compound; space group; case; theory; E_form [eV]
thallium scandium titanium nitride TlScTi2N2; P6_3/mmc, hexagonal; neutral vacant nitrogen site (Va_N), N-rich limit; ML-DFT-LDA; 4.53
BaPuO4(OH)·H2O; P-1, triclinic; neutral vacant oxygen site (Va_O), O-rich limit; ML-r²SCAN+U; 1.39